Machine-learning estimates, not calculations

HfO2 (Pca2_1), strontium–potassium complex (Sr_{Hf}–K_{i})
functional: ML-HSE06 hybrid DFT
remark: shallow levels aren't counted
(−/3−) thermodynamic transition level above the valence band edge: 5.84 eV

alpha-Al2O3, lithium–oxygen complex (Li_{Al}–O_{i})
functional: ML-HSE06 hybrid DFT
remark: shallow levels aren't counted
(−/2−) thermodynamic transition level above the valence band edge: 2.45 eV

4H-SiC, nitrogen–niobium complex (N_{C}–Nb_{Si})
functional: ML-estimated HSE06 hybrid DFT
remark: shallow levels aren't counted
(2+/+) thermodynamic transition level above the valence band edge: 1.03 eV

alpha-quartz SiO2 (P3_221), vacancy–potassium complex (Vac_{Si}–K_{i})
functional: ML-estimated HSE06 hybrid DFT
remark: shallow levels aren't counted
(2−/3−) thermodynamic transition level above the valence band edge: 5.34 eV

β-Ga2O3 (C2/m), Mn on Ga's site next to Zn on Ga's site
functional: ML-HSE06 hybrid DFT
remark: shallow levels aren't counted
(0/−) thermodynamic transition level above the valence band edge: 2.14 eV

monoclinic ZrO2, arsenic–vacancy complex (As_{O}–Vac_{O})
functional: ML-estimated HSE06 hybrid DFT
remark: shallow levels aren't counted
(−/2−) thermodynamic transition level above the valence band edge: 5.15 eV